Estimated by a model fitted to DFT

Formula & Theory & Work of separation [J/m^2] \\
\hline
P63/mcm Hf5Al3N(10-10) on Pm-3m ScRh3(100) & surrogate r2SCAN+rVV10 & 5.6 \\